Estimates for ideal, clean interfaces

Calculations on the RuSb₂(110) (Pnnm)/LaCuO₂(011̄2) (R3̄m) interface with estimated r2SCAN+rVV10 yield a work of separation of 0.59 J m-2.

With estimated r2SCAN+rVV10, we obtain for the HfO₂(001) (P4₂/nmc)/Cu₃NbSe₄(100) (P4̄3m) interface a work of separation of 0.64 J m-2.

With estimated r2SCAN+rVV10, we obtain for Fm-3m Co(111) on Pnma Ru2Si(001) a work of separation of 3.97 J m-2.

With estimated r2SCAN+rVV10, we obtain for the Ir₄Si₅(100) (P2₁/m)/Pb₃O₄(110) (Pbam) interface (remark: this method failed a lab check: work of separation) a work of separation of 2.5 J m-2.

With estimated r2SCAN+rVV10, we obtain for the CrSb(0001) (P6₃/mmc)/NbO(100) (Pm3̄m) interface a work of separation of 2.81 J m-2.

With estimated r2SCAN+rVV10, we obtain for the Ag₂F(011̄1) (P3̄m1)/Cu(100) (Fm3̄m) interface a work of separation of 2.08 J m-2.

With estimated r2SCAN+rVV10, we obtain for the MgS(100) (Fm3̄m)/BaSiF₆(112̄0) (R3̄m) interface a work of separation of 0.31 J m-2.

Calculations on the Ru₅Si₃(010) (Pbam)/Sr₂Si(001) (Pnma) interface with estimated r2SCAN+rVV10 (remark: this method failed a lab check: work of separation) yield a work of separation of 2.35 J m-2.